formula	space group	functional	elastic constant (C33) [GPa]
RaPdSe2	P-4	ML-r2SCAN+rVV10	72
Ti16In5Ge6Pt3Rh6	R3m	ML-r2SCAN	249
LaCo2GaIr	Cmcm	ML-r2SCAN	191
KPrTe2	R-3m	ML-r2SCAN	47
Cu7Co3	C2/m	ML-r2SCAN	267
Zr2IrGa2	P4/mbm	ML-r2SCAN	221
RbMn3AlO8	Cm	ML-r2SCAN+U	225
U2Fe2C3	C2/m	ML-r2SCAN	273